Estimates for ideal, clean interfaces

film of tetragonal VNi3(112) on orthorhombic Gd3NbO7(111) / ML-r2SCAN+rVV10 (remark: this method failed a lab check: work of separation) / work of separation: 2.18 J/m²
film of tetragonal Nb4N5(001) on tetragonal Nb3Si2(100) / ML-r2SCAN+rVV10 / work of separation: 3.48 J/m²
I4/mmm HfH2(112) on Fd-3m Si(110) / ML-r2SCAN+rVV10 (remark: this method failed a lab check: work of separation) / work of separation: 2.58 J/m²
Pm-3n V3Ge(100) on Fm-3m PrH2(110) / ML-r2SCAN+rVV10 / work of separation: 2.08 J/m²
film of cubic ZrIr3(100) on orthorhombic CaAg(010) / ML-r2SCAN+rVV10 / work of separation: 2.97 J/m²
film of orthorhombic SiSe2(010) on orthorhombic LaYO3(001) / ML-r2SCAN+rVV10 / work of separation: 0.4 J/m²
P42/mnm MoO2(100) on P4/mbm Hf3Si2(100) / ML-r2SCAN+rVV10 / work of separation: 2.88 J/m²
P63/mmc PtSn(10-10) on I4/mcm BaTe2(112) / ML-r2SCAN+rVV10 (remark: this method failed a lab check: work of separation) / work of separation: 0.91 J/m²
film of orthorhombic ScGe(001) on tetragonal MnIr(101) / ML-r2SCAN+rVV10 / work of separation: 3.05 J/m²
film of β-DyH2(111) on hexagonal Pr(0001) / ML-r2SCAN+rVV10 / work of separation: 1.73 J/m²
film of monoclinic TaSb2(10-1) on trigonal Hf2N2S(0001) / ML-r2SCAN+rVV10 (remark: this method failed a lab check: work of separation) / work of separation: 0.5 J/m²
film of orthorhombic SrCO3(001) on hexagonal WSe2(0001) / ML-r2SCAN+rVV10 / work of separation: 0.33 J/m²